Machine-learning estimates, not calculations

Crystal	Functional	Remark	W_sep [J m⁻²]
tetragonal NbP (103) deposited on tetragonal Ti₂N (111)	ML-estimated r²SCAN+rVV10	-	3.68
cuprite Cu₂O (110) deposited on cubic CoAl₂O₄ (110)	ML-estimated r²SCAN+rVV10	-	1.66
Fm-3m CaF2(110) on I41/a CaZnF4(001)	ML-estimated r²SCAN+rVV10	-	0.65
Pm-3n Nb3Au(100) on P4/mmm PdHg(101)	ML-estimated r²SCAN+rVV10	-	2.85
Pd (001) on MgF₂ (100) (rutile type)	ML-estimated r²SCAN+rVV10	this method failed a lab check: a work of adhesion's change between two substrates	0.45
TiN (001) on LaOCl (001) (matlockite type)	ML-estimated r²SCAN+rVV10	this method failed a lab check: a work of adhesion's change between two substrates	0.49
tetragonal MnPd (110) deposited on 1T-PdTe₂ (0001)	ML-estimated r²SCAN+rVV10	-	1.79
Be (0001) on KTaO₃ (110) (cubic perovskite type)	ML-estimated r²SCAN+rVV10	this method failed a lab check: a work of adhesion's change between two substrates	0.97
B2 TiRe (111) deposited on orthorhombic Ca₂Ge (100)	ML-estimated r²SCAN+rVV10	this method failed a lab check: work of separation	2.23
NiAl (110) on PbF₂ (110) (fluorite type)	ML-estimated r²SCAN+rVV10	this method failed a lab check: a work of adhesion's change between two substrates	0.9
P21/c Ca3WO6(010) on R3m MoS2(0001)	ML-estimated r²SCAN+rVV10	-	0.41
Pa-3 CuS2(110) on Fm-3m NaCl(100)	ML-estimated r²SCAN+rVV10	this method failed a lab check: work of separation	0.23
Fe(110) on TaB(111) (CrB structure)	ML-estimated r²SCAN+rVV10	this method has passed no lab check, and failed one on pairs that react	4.67
cubic Si (111) deposited on orthorhombic Sr₂PdO₃ (101)	ML-estimated r²SCAN+rVV10	-	0.93
WC-type ZrTe (10-11) deposited on orthorhombic BaI₂ (001)	ML-estimated r²SCAN+rVV10	this method failed a lab check: work of separation	0.82
A15 Cr₃Si (100) deposited on trigonal TiSe₂ (0001)	ML-estimated r²SCAN+rVV10	-	1.85
cubic ZrRu (110) deposited on cubic FeRh (110)	ML-estimated r²SCAN+rVV10	-	3.91
RuAl (110) on V₂C (111) (ζ-Fe2N type)	ML-estimated r²SCAN+rVV10	this method has passed no lab check, and failed one on pairs that react	3.94
Pnnm OsSb2(110) on P4/nmm BaHCl(001)	ML-estimated r²SCAN+rVV10	-	0.33
hexagonal Ru₇B₃ (11-20) deposited on orthorhombic PbBr₂ (101)	ML-estimated r²SCAN+rVV10	this method failed a lab check: work of separation	1.36
AuCu3-type TmIn₃ (111) deposited on hexagonal Tm (0001)	ML-estimated r²SCAN+rVV10	-	2.47
Immm K2PtS2(011) on Pnnm CaCl2(010)	ML-estimated r²SCAN+rVV10	-	0.36
Pm-3m YPt3(111) on Pm-3m MgPd(111)	ML-estimated r²SCAN+rVV10	-	2.84
rhombohedral NiS (11-20) deposited on cubic ScPt (110)	ML-estimated r²SCAN+rVV10	-	2.12
cubic DyH₂ (110) deposited on rhombohedral KDyS₂ (10-14)	ML-estimated r²SCAN+rVV10	this method failed a lab check: work of separation	0.9
hexagonal Na₃P (0001) deposited on rhombohedral Bi₂Se₃ (0001)	ML-estimated r²SCAN+rVV10	-	0.48
orthorhombic RuB₂ (001) deposited on orthorhombic FeAl₃Si₂ (110)	ML-estimated r²SCAN+rVV10	-	3.67
marcasite-type CuSe₂ (010) deposited on rhombohedral BaSnF₆ (10-10)	ML-estimated r²SCAN+rVV10	this method failed a lab check: work of separation	0.2
orthorhombic GdAlO₃ (110) deposited on layered LiNbO₂ (0001)	ML-estimated r²SCAN+rVV10	-	1.72
fcc Pd (100) deposited on marcasite-type NiSb₂ (110)	ML-estimated r²SCAN+rVV10	-	3.57
Al (111) on VSi-terminated V₃Si (001) (A15 type)	ML-estimated r²SCAN+rVV10	this method has passed no lab check, and failed one on pairs that react	3.25
fcc Al (111) deposited on bcc Li (111)	ML-estimated r²SCAN+rVV10	-	1.43